Machine-learning estimates, not calculations

ML-HSE06 gives interstitial hafnium diffusion in Si in Fd-3m (diamond-cubic, charge +2) a diffusion barrier of 2.02 eV.

ML-estimated r2SCAN predicts that the W_Y–V_Y complex, q = 0 in bixbyite Y2O3 has a long-range migration barrier of 3.31 eV.

ML-estimated r2SCAN gives Re hopping via vacancies in Ir in Fm-3m (fcc, on Ir's site, paired with a vacancy of Ir) a rate-limiting migration barrier of 2.65 eV.

ML-estimated HSE06 gives diffusing Co interstitials [+2] in diamond a migration enthalpy of 1.21 eV.

ML-predicted r2SCAN gives the interstitial La atom in the +1 charge state in SiGe, ordered as zinc blende (the real alloy is random) a hopping barrier for long-range diffusion of 1.69 eV.

ML-r2SCAN gives migration of interstitial Co in GaP in F-43m (zinc-blende, charge +1) a migration enthalpy of 0.64 eV.

ML-estimated HSE06 gives K interstitial in the +1 charge state in Cu2O in Pn-3m (cuprite) an activation energy for migration of 0.27 eV.

ML-r2SCAN predicts that H in interstitial configuration [+1] in rhombohedral LaAlO3 has a migration energy of 0.49 eV.